ML estimates for possibly hypothetical materials (not first-principles results)

Crystal  Symmetry  Theory  Remark  Result
Sc3In on GaSb(001)  -  ML-r2SCAN  -  interface energy -0.87 J m⁻²
cubic AlCa₂O₆Ru  Fm3̄m  ML-r2SCAN  -  modulus of elasticity in shear 110 GPa
tetragonal Al₃In₂Ni  P4/mmm  ML-r2SCAN  -  modulus of elasticity in shear 28.0 GPa
orthorhombic Fe₂PdSiTa  Cmcm  ML-r2SCAN  -  Drude plasma energy ħΩ_p 2.34 eV
amorphous silicon tantalum oxynitride (Si₀.₇₇Ta₀.₂₃O₁.₀₅₈N₀.₇₀₅)  -  ML-HSE06  a learned potential made the glass  predicted Eg including tail states 3.24 eV
rhombohedral Cr₄S₁₅Sb₃Sc₃  R3m  ML-r2SCAN and r2SCAN+rVV10  -  static k value 18.6
a-SiO₂ with a W₃Ru overlayer  -  ML-r2SCAN  a learned potential made the glass  work per unit area to separate the interface without relaxation 1.52 J m⁻²
BaSnO₃(110) [Pm3̄m] with a Ca₄As₂O(001) [I4/mmm] overlayer, lattice match 3  -  ML-r2SCAN+rVV10 with HSE06 band edges  -  Ev(film) - Ev(substrate) 3.01 eV
amorphous lanthanum aluminum strontium oxynitride (La₀.₄₉Al₀.₄₇Sr₀.₀₄O₀.₇₄N₀.₄₉₃)  -  ML-r2SCAN  a learned potential made the glass  predicted Eg including tail states 2.53 eV
monolayer GeSe on Pd(111)  -  ML-r2SCAN+rVV10 with HSE06 band edges  this method failed a lab check  ΦBn 0.91 eV
Pt2AgCr2  P4/mbm  ML-r2SCAN  -  Drude plasma energy ħΩ_p 3.06 eV
orthorhombic B₃C₂La₂  Cmmm  ML-r2SCAN  -  ΔEf -0.47 eV atom⁻¹
AlSb/Al₀.₇₅In₀.₂₅Sb interface on In₀.₂₅Al₀.₇₅Sb(110)  -  ML-HSE06 with spin–orbit coupling  this method failed a lab check  Ev(first layer) - Ev(second layer) -0.08 eV
orthorhombic B₆MoO₁₂(011) slab  Pnnm  ML-r2SCAN  -  surface energy γ 0.35 J m⁻²
rhombohedral ScSn₄₅Y₁₂  R3m  ML-r2SCAN  -  predicted electronic band gap 0.00 eV
a-Si₀.₆₇Ti₀.₂₂Y₀.₁₁O₁.₉₄  -  ML-r2SCAN  a learned potential made the glass  static k value 7.15